Surrogate-model predictions

monoclinic ZrO₂ in #14, vacancy-assisted diffusion of substitutional Zn on Zr sites, monoclinic, q = -6 by surrogate r²SCAN → migration barrier 2.11 eV
cubic C in #227, interstitial Co diffusion, diamond-cubic, q = +3 by surrogate r²SCAN → migration barrier 1.89 eV
hexagonal SiC in #186, vacancy-assisted diffusion of substitutional Hf on Si sites, 4H, q = -1 by surrogate r²SCAN → migration barrier 3.92 eV
cubic ZnS in #216, vacancy-assisted diffusion of substitutional As on Zn sites, zinc-blende, q = +1 by ML-estimated r²SCAN → migration barrier 2.15 eV